Compound & Method & Schottky barrier height for electrons [eV] \\
\hline
CoAl(110)/La$_2$SiO$_5$(−101) stack & ML-r2SCAN+rVV10 with HSE06 band edges & 2.70 \\
Ta(110)/HfGeO$_4$(112) stack & ML-r2SCAN+rVV10 with HSE06 band edges & 2.14 \\
La(111)/LaScO$_3$(100) stack & ML-r2SCAN+rVV10 with HSE06 band edges & 1.34 \\
TiN(001)/Nb$_2$O$_5$(110) stack & ML-r2SCAN+rVV10 with HSE06 band edges & 0.55 \\
CuAu(101)/PbWO$_4$(101) stack & ML-r2SCAN+rVV10 with HSE06 band edges & 2.18 \\
NiAl(110)/SrMoO$_4$(112) stack & ML-r2SCAN+rVV10 with HSE06 band edges & 0.85 \\
Pt(001) on CaTiO3(001) (orthorhombic perovskite structure) & ML-r2SCAN+rVV10 with HSE06 band edges & 0.82 \\
Cu(111)/β-silicon nitride-type Si$_3$N$_4$(10−10) stack & ML-r2SCAN+rVV10 with HSE06 band edges & 3.70 \\
Sn(100) on Ca-ended CaSnO3(010) (orthorhombic perovskite structure) & ML-r2SCAN+rVV10 with HSE06 band edges & 0.42 \\
Al(001) on Sc2O3(110) (bixbyite structure) & ML-r2SCAN+rVV10 with HSE06 band edges & 1.49 \\
Pb(111) on TiO2(100) (rutile structure) & ML-r2SCAN+rVV10 with HSE06 band edges & 0.31 \\
V(110) on ZnGa2O4(001) (spinel structure) & ML-r2SCAN+rVV10 with HSE06 band edges & 0.28 \\
TiN(001)/ScN(001) stack & ML-r2SCAN+rVV10 with HSE06 band edges & -0.39 \\
Zr(0001)/YF$_3$(010) stack & ML-r2SCAN+rVV10 with HSE06 band edges & 3.00 \\
Pb(111) on LiF(001) (rock salt structure) & ML-r2SCAN+rVV10 with HSE06 band edges & 6.00 \\
Sb(0001)/Sr-terminated SrZrO$_3$(010) stack & ML-r2SCAN+rVV10 with HSE06 band edges & 3.30 \\
Ir(111)/Li$_2$O(110) stack & ML-r2SCAN+rVV10 with HSE06 band edges & 4.06 \\
K(110)/LaScO$_3$(001) stack & ML-r2SCAN+rVV10 with HSE06 band edges & 1.51 \\
Rh(001)/Sr-terminated SrHfO$_3$(010) stack & ML-r2SCAN+rVV10 with HSE06 band edges & 2.66 \\
Sb(0001) on Sn-ended CaSnO3(010) (orthorhombic perovskite structure) & ML-r2SCAN+rVV10 with HSE06 band edges & 1.44 \\
Cu(001)/Li$_2$SiO$_3$(100) stack & ML-r2SCAN+rVV10 with HSE06 band edges & 3.16 \\
Cr(110)/B$_2$O$_3$(01−11) stack & ML-r2SCAN+rVV10 with HSE06 band edges & 3.23 \\
Ca(001)/TiO2-terminated BaTiO$_3$(001) stack & ML-r2SCAN+rVV10 with HSE06 band edges & -0.26 \\
Ni(111)/InTaO$_4$(010) stack & ML-r2SCAN+rVV10 with HSE06 band edges & 1.87 \\